Compound; Space group; Case; Theory; Remark; Result
monoclinic lanthanum tungsten nitride (LaWN3); C2/c; -; ML-r²SCAN; -; me* 1.94 m_0
In0.3125Ga0.6875As0.75Sb0.25/AlP on GaAs(001); -; -; ML-HSE06 + spin-orbit coupling; this method failed a lab check; hole barrier from In0.3125Ga0.6875As0.75Sb0.25 into AlP 1.44 eV
triclinic Sn2NiCuNb2; P-1; -; ML-r²SCAN; without LO-TO splitting; top zone-centre optical mode 263 1/cm
MgPd contact to H-terminated diamond(100); -; -; ML-r2SCAN with HSE06 band edges; this method failed a lab check; electron injection barrier 4.56 eV
rhombohedral Bi2Cr3; R-3m; pair of Cr_Bi and Bi_Cr antisite defects, charge: 0; ML-r²SCAN; -; formation energy of a close antisite pair 2.38 eV
monoclinic BiAg5VSbS8; P21; -; ML-r²SCAN; without LO-TO splitting; top zone-centre optical mode 394 1/cm
triclinic AlCaSrN2I; P1; -; ML-r²SCAN; -; G 28.9 GPa
monoclinic Co13Rh3Sb16; P2/m; (102) surface; an ML model of the study of adsorption in HSE06+D4 (starting from r2SCAN's structures); -; ΔE_N* (HSE06+D4) 0.49 eV
monoclinic PdSn3Ti6Y2; Cm; -; ML-r²SCAN; -; estimated VBM–CBM gap 0.00 eV
tetragonal Bi3Rh2CoHf3; I-4m2; Pt substitutional on Bi, in the growth that favours it most; ML-r2SCAN with HSE06 band edges; further charges may be stable; E_form (EF at midgap) 3.95 eV
Ti4Fe2O11; P-1; -; ML-r2SCAN+U; -; me* 10.7 m_0
tetragonal Ti3YBa2O8; P4/mmm; (110) surface; ML-r²SCAN; -; work function 2.46 eV
CsBe6Al4SbO15; R3m; -; ML-r²SCAN; -; E_f -2.85 eV per atom
MgZrO3; R-3; -; ML-r²SCAN; -; ε(0) 15.5
tetragonal RuV4Be4; P-4m2; -; ML-r²SCAN; -; E_f -0.19 eV per atom
amorphous Zn44Ti29Cu27 oxynitride with 19% N; -; -; ML-r2SCAN+rVV10; a learned potential made the glass; formation energy E_f -1.86 eV per atom
Si24.8Al13.9O42.9N18.4 glass; -; -; an ML model of a learned potential; -; ρ 2.69 g/cm3
monoclinic Al4ScRbGeTeSe5; Cm; -; ML-r²SCAN; -; bulk modulus K 32.6 GPa
Hg0.1875Zn0.8125S0.9375Se0.0625/AlAsP (31.25% P) (substrate: ZnSe(001)); -; -; ML-HSE06 + spin-orbit coupling; this method failed a lab check; electron barrier from Hg0.1875Zn0.8125S0.9375Se0.0625 into AlAs0.6875P0.3125 0.31 eV
tetragonal Al2MgTe4; I-4; -; ML-HSEsol; -; E_f -0.70 eV per atom
triclinic AgLaTeS; P-1; -; ML-r2SCAN+rVV10; -; average lattice thermal conductivity κL at 300 K without isotope scattering (Boltzmann transport equation, r2SCAN) 1.10 W/m-K
GaAs/AlAsP (12.5% P) (substrate: In0.25Al0.75P(001)); -; -; ML-HSE06 + spin-orbit coupling; this method failed a lab check; hole barrier from GaAs into AlAs0.875P0.125 0.68 eV
AgNi/amorphous ZrO2 interface; -; -; ML-r²SCAN; a learned potential made the glass; unrelaxed Wad 0.72 J/m^2
hexagonal CaZnCO3F2; P63mc; -; ML-r²SCAN; -; effective mass of holes 6.5 m_0